A fitted model's guesses for possibly hypothetical materials (not calculations)

When SmPtSi (P63/mmc) is calculated with ML-r²SCAN, the C13 is 85 GPa.